## orthorhombic Er3Sb2Se (space group Immm, orthorhombic)
ML-DFT-r2SCAN results
absorption cross section per unit volume of a small sphere in water from 700 to 1350 nm: 12.3 μm²/μm³

## orthorhombic Pd5SiGe2 (space group Immm, orthorhombic)
ML-DFT-r2SCAN results
absorption cross section per unit volume of a small sphere in water from 700 to 1350 nm: 5.08 μm²/μm³

## tetragonal MoCrSi4 (space group P4/mmm, tetragonal)
ML-DFT-r2SCAN results
absorption cross section per unit volume of a small sphere in water from 700 to 1350 nm: 1.45 μm²/μm³

## Al3WN4 (space group Pm-3m)
ML-DFT-r2SCAN results
absorption cross section per unit volume of a small sphere in water from 700 to 1350 nm: 4.09 μm²/μm³

## La4MgAl7Zn2Cu6 (space group R3m)
ML-DFT-r2SCAN results
absorption cross section per unit volume of a small sphere in water from 700 to 1350 nm: 6.62 μm²/μm³

## Rh6MnZn5 (space group Cmmm)
ML-DFT-r2SCAN results
absorption cross section per unit volume of a small sphere in water from 700 to 1350 nm: 5.71 μm²/μm³

## Y3Sr3AgGa2 (space group P-62m)
ML-DFT-r2SCAN results
absorption cross section per unit volume of a small sphere in water from 700 to 1350 nm: 6.29 μm²/μm³

## rhombohedral Y2Mg2Ni15 (space group R-3m, rhombohedral)
ML-DFT-r2SCAN results
absorption cross section per unit volume of a small sphere in water from 700 to 1350 nm: 4.29 μm²/μm³

## tetragonal Se2Ca4As3F2 (space group I4/mmm, tetragonal)
ML-DFT-r2SCAN results
absorption cross section per unit volume of a small sphere in water from 700 to 1350 nm: 7.34 μm²/μm³

## triclinic Pm6Tm2Ti6AlPd5 (space group P1, triclinic)
ML-DFT-r2SCAN results
absorption cross section per unit volume of a small sphere in water from 700 to 1350 nm: 4.55 μm²/μm³

## hexagonal Hf3RuAl3Ge2 (space group P-62m, hexagonal)
ML-DFT-r2SCAN results
absorption cross section per unit volume of a small sphere in water from 700 to 1350 nm: 4.59 μm²/μm³

## orthorhombic Sc3Au4Zr4 (space group Immm, orthorhombic)
ML-DFT-r2SCAN results
absorption cross section per unit volume of a small sphere in water from 700 to 1350 nm: 4.84 μm²/μm³

## monoclinic Mg3AlGa3 (space group C2/m, monoclinic)
ML-DFT-r2SCAN results
absorption cross section per unit volume of a small sphere in water from 700 to 1350 nm: 3.59 μm²/μm³

## monoclinic HfCoSe4 (space group C2/m, monoclinic)
ML-r2SCAN+rVV10 results
absorption cross section per unit volume of a small sphere in water from 700 to 1350 nm: 5.63 μm²/μm³

## tetragonal Ca3LaZn4 (space group P4/mmm, tetragonal)
ML-DFT-r2SCAN results
absorption cross section per unit volume of a small sphere in water from 700 to 1350 nm: 6.46 μm²/μm³

## Y3GaZn8 (space group R3m)
ML-DFT-r2SCAN results
absorption cross section per unit volume of a small sphere in water from 700 to 1350 nm: 3.36 μm²/μm³

## tetragonal In3RhGa8 (space group I4/m, tetragonal)
ML-DFT-r2SCAN results
absorption cross section per unit volume of a small sphere in water from 700 to 1350 nm: 2.52 μm²/μm³

## tetragonal Hf2PdZn (space group P4/mmm, tetragonal)
ML-DFT-r2SCAN results
absorption cross section per unit volume of a small sphere in water from 700 to 1350 nm: 5.28 μm²/μm³

## hexagonal YTiAg2IrPd (space group P-62m, hexagonal)
ML-DFT-r2SCAN results
absorption cross section per unit volume of a small sphere in water from 700 to 1350 nm: 5.22 μm²/μm³

## orthorhombic Zn2NiIrGe2 (space group Ibam, orthorhombic)
ML-DFT-r2SCAN results
absorption cross section per unit volume of a small sphere in water from 700 to 1350 nm: 6.35 μm²/μm³

## cubic Pd6PtZn (space group Fm-3m, cubic)
ML-DFT-r2SCAN results
absorption cross section per unit volume of a small sphere in water from 700 to 1350 nm: 2.79 μm²/μm³

## tetragonal Ge2ZrNi2 (space group P4/mbm, tetragonal)
ML-DFT-r2SCAN results
absorption cross section per unit volume of a small sphere in water from 700 to 1350 nm: 5.11 μm²/μm³

## orthorhombic MgAuHg2 (space group Cmcm, orthorhombic)
ML-DFT-r2SCAN results
absorption cross section per unit volume of a small sphere in water from 700 to 1350 nm: 2.68 μm²/μm³

## orthorhombic Cu5Al2Ga (space group Pbam, orthorhombic)
ML-DFT-r2SCAN results
absorption cross section per unit volume of a small sphere in water from 700 to 1350 nm: 3.91 μm²/μm³

## orthorhombic Ba3Hf5 (space group Cmcm, orthorhombic)
ML-DFT-r2SCAN results
absorption cross section per unit volume of a small sphere in water from 700 to 1350 nm: 5.89 μm²/μm³

## monoclinic Rh2PdGe2 (space group Pm, monoclinic)
ML-DFT-r2SCAN results
absorption cross section per unit volume of a small sphere in water from 700 to 1350 nm: 5.44 μm²/μm³

## trigonal Hf3ZrSn2P2 (space group P3m1, trigonal)
ML-DFT-r2SCAN results
absorption cross section per unit volume of a small sphere in water from 700 to 1350 nm: 5.96 μm²/μm³

## tetragonal BaAgTe2 (space group I4/mmm, tetragonal)
ML-r2SCAN+rVV10 results
absorption cross section per unit volume of a small sphere in water from 700 to 1350 nm: 19.1 μm²/μm³

## Ta2In2IrRh4 (space group P21)
ML-DFT-r2SCAN results
absorption cross section per unit volume of a small sphere in water from 700 to 1350 nm: 3.93 μm²/μm³

## Y2PtSn6 (space group Cmmm)
ML-DFT-r2SCAN results
absorption cross section per unit volume of a small sphere in water from 700 to 1350 nm: 4.41 μm²/μm³

## cubic Ta6PtGe (space group Pm-3, cubic)
ML-DFT-r2SCAN results
absorption cross section per unit volume of a small sphere in water from 700 to 1350 nm: 3.07 μm²/μm³

## cubic CuPt3 (space group Pm-3m, cubic)
ML-DFT-r2SCAN results
absorption cross section per unit volume of a small sphere in water from 700 to 1350 nm: 2.35 μm²/μm³